Formula & Space group & Theory & Remark & Result \\
\hline
Ga3NbB2 & P3m1 & ML-DFT (r2SCAN) & - & estimated E_g 0.00 eV \\
a-Si0.55Y0.32Mg0.13O1.56N0.1 & - & ML-r2SCAN+rVV10 & a learned potential made the glass & gravimetric density 3.54 g/cc \\
Mn3P8 & R-3 & ML-DFT (r2SCAN) & - & formation energy -0.33 eV atom⁻¹ \\
MgLaBaAsO6 & F-43m & ML-DFT (r2SCAN) & - & ε_∞ (r2SCAN) 4.11 \\
Bi2Ti4O11(201) [C2/c]/Sr2Nb2O7(010) [Cmc2_1] stack & - & ML-r2SCAN+rVV10 with HSE06 band edges & - & valence band discontinuity ΔE_v (positive if higher in Bi2Ti4O11) 0.65 eV \\
Ba2ZnBi2(010) [Ibam]/TaON(100) [P2_1/c] interface, fit 2 & - & ML-r2SCAN+rVV10 & this method failed a lab check & ideal work of separation 0.89 J/m² \\
ZnO(10-10)/Dy interface & - & ML-DFT (r2SCAN) & - & specific interface energy γ_i -7.10 J/m² \\
Fe2GaLaO6 & P1 & ML-r2SCAN+U & without LO-TO splitting & maximum zone-center phonon frequency (no LO-TO splitting) 680 1/cm \\
NbCr2 on diamond(111) & - & ML-DFT (r2SCAN) & - & specific interface energy γ_i 3.12 J/m² \\
(11-20)-oriented CaLi3Ge2 surface & P6_3/mmc & ML-DFT (r2SCAN) & - & work function φ 3.43 eV \\
Pd2Sn2Ca4S9O3 & Cc & ML-DFT (r2SCAN) & - & effective mass of a hole (m*_h) 2.30 mₑ \\
(100)-oriented Bi3GeSe6 surface & Cmc2_1 & ML-r2SCAN+rVV10 & - & work function φ 4.52 eV \\